Surrogate-model predictions for materials that may not exist (not first-principles results):

compound & symmetry & system & functional & result \\
\hline
orthorhombic Ba2GeSiP4 & No. 36 & 300 K & ML-r²SCAN & isotopically pure lattice thermal conductivity 2.22 W/(m K) \\
tetragonal LaEuCuO4 & No. 107 & 300 K & ML-r²SCAN & isotopically pure lattice thermal conductivity 5.2 W/(m K) \\
cubic Rb4GeSe4 & No. 218 & temperature: 300 & ML-r2SCAN+rVV10 & mean lattice thermal conductivity with one isotope of each element at 300 K by the Boltzmann equation in r2SCAN 0.44 W/(m K) \\
rhombohedral Sr4GeSi & No. 166 & 300 K & ML-r²SCAN & isotopically pure lattice thermal conductivity 3.21 W/(m K) \\
cubic Y2CdTe3S & No. 227 & - & ML-r2SCAN+rVV10 & mean lattice thermal conductivity with one isotope of each element at 300 K by the Boltzmann equation in r2SCAN 2.61 W/(m K) \\
La6O8(O2) & P21/c & at 300 K & ML-r²SCAN & isotopically pure lattice thermal conductivity 2.03 W/(m K) \\
rhombohedral RbAcSe2 & No. 166 & - & ML-r²SCAN & mean lattice thermal conductivity with one isotope of each element at 300 K by the Boltzmann equation in r2SCAN 2.61 W/(m K) \\
tetragonal Zn2GaPN4 & No. 82 & 300 K & ML-r²SCAN & isotopically pure lattice thermal conductivity 47 W/(m K) \\
orthorhombic BaErAgSe3 & No. 63 & 300 K & ML-r2SCAN+rVV10 & isotopically pure lattice thermal conductivity 1.74 W/(m K) \\
monoclinic GeHfSe3 & No. 5 & temperature: 300 & ML-r2SCAN+rVV10 & mean lattice thermal conductivity with one isotope of each element at 300 K by the Boltzmann equation in r2SCAN 1.85 W/(m K) \\
Rb2Al4GeSiAs2 & P21/c & temperature: 300 & ML-r2SCAN+rVV10 & mean lattice thermal conductivity with one isotope of each element at 300 K by the Boltzmann equation in r2SCAN 3.6 W/(m K) \\
orthorhombic Ca5Sb2S2 & No. 64 & - & ML-r²SCAN & mean lattice thermal conductivity with one isotope of each element at 300 K by the Boltzmann equation in r2SCAN 1.23 W/(m K) \\
tetragonal SrAl2Ga2O7 & No. 115 & 300 K & ML-r²SCAN & isotopically pure lattice thermal conductivity 2.59 W/(m K) \\
Hf15SiO32 & Im-3m & - & ML-r²SCAN & mean lattice thermal conductivity with one isotope of each element at 300 K by the Boltzmann equation in r2SCAN 4.5 W/(m K) \\
Ag3NiNbO5 & P63 & at 300 K & ML-r2SCAN+U & isotopically pure lattice thermal conductivity 2.01 W/(m K) \\
triclinic Cd2In2O5 & No. 2 & 300 K & ML-r²SCAN & isotopically pure lattice thermal conductivity 3.9 W/(m K) \\